Machine-learning estimates, not calculations

crystal	symmetry	case	theory	result
cubic Y2O3	Ia-3	La on Y's site next to Si on Y's site	ML-HSE06 hybrid DFT	complex binding energy (positive = bound) for (La_Y-Si_Y)′′ from La_Y× + Si_Y′′ 0.26 eV
GaN	-	defect pair of an interstitial H atom and an interstitial Na atom (H_i–Na_i)	ML-predicted HSE06 hybrid DFT	complex binding energy (positive = bound) for (H_i-Na_i)× from H_i′ + Na_i• 0.92 eV
c-AsB	-	defect pair of Mg substituting for B and Zr substituting for B (Mg_B–Zr_B)	ML-HSE06 hybrid DFT	complex binding energy (positive = bound) for (Mg_B-Zr_B)× from Mg_B′ + Zr_B• 0.4 eV
3C-CSi	-	defect pair of Al substituting for Si and Be substituting for C (Al_Si–Be_C)	ML-estimated HSE06 hybrid DFT	complex binding energy (positive = bound) for (Al_Si-Be_C)′ from Al_Si′ + Be_C× 0.59 eV